Machine-learning estimates, not calculations

At the estimated HSE06 level, the As$_\text{Zr}$-La$_\text{Zr}$ associate in monoclinic zirconium oxide (P2$_1$/c) (remark: shallow levels aren't counted) shows a charge-state transition level (0/2−) referenced to the VBM of 3.43 eV.
According to ML-estimated HSE06, Be on Hf's site next to interstitial Co in monoclinic HfO2 (P21/c) (remark: shallow levels aren't counted) has a charge-state transition level (1+/0) referenced to the VBM of 1.95 eV.
At the surrogate HSE06 level, N on C's site next to Sr on Si's site in 3C-SiC (F-43m) (remark: shallow levels aren't counted) shows a charge-state transition level (1+/0) referenced to the VBM of 0.54 eV.
According to estimated HSE06, the Ga$_\text{Hf}$-Co$_\text{i}$ associate in hafnium zirconate (Pc) (ordered alloy structure) (remark: shallow levels aren't counted) has a charge-state transition level (1−/2−) referenced to the VBM of 4.92 eV.
According to ML-predicted HSE06, Cl on N's site next to Lu on Al's site in wurtzite AlN (P63mc) (remark: shallow levels aren't counted) has a charge-state transition level (2+/1+) referenced to the VBM of 4.53 eV.
According to ML-estimated HSE06, the V$_\text{Si}$-Co$_\text{i}$ associate in elemental silicon (remark: shallow levels aren't counted) has a charge-state transition level (0/1−) referenced to the VBM of 0.68 eV.
At the ML-predicted HSE06 level, the Ge$_\text{Si}$-C$_\text{i}$ associate in alpha-quartz silicon dioxide (P3$_2$21) (remark: shallow levels aren't counted) shows a charge-state transition level (0/1−) referenced to the VBM of 5.28 eV.
At the estimated HSE06 level, As on P's site next to Cd on In's site in zinc-blende InP (F-43m) (remark: shallow levels aren't counted) shows a charge-state transition level (0/1−) referenced to the VBM of 0.18 eV.